{"compound": "(10-1) O4 S2 Si1 surface", "space_group": "C2/m, No. 12", "system": "from the bulk band edges", "method": "ML-hybrid DFT (HSE06)", "IP [eV]": 7.09}
{"compound": "Hg2 O5 U1", "space_group": "C2/m, No. 12", "method": "ML-DFT (r2SCAN)", "modulus of rigidity (G) [GPa]": 16.2}
{"compound": "interface of In0.875Ga0.125As with In0.25Al0.75As0.875P0.125, pseudomorphic on In0.875Ga0.125As(001)", "method": "ML-HSE06 with spin–orbit coupling", "remark": "this method failed a lab check", "E_v(In0.875Ga0.125As) - E_v(In0.25Al0.75As0.875P0.125) [eV]": 0.20}
{"compound": "Ni3S4", "space_group": "P63/m", "method": "ML-DFT (r2SCAN)", "room-temperature resistivity [μΩ·cm]": 55}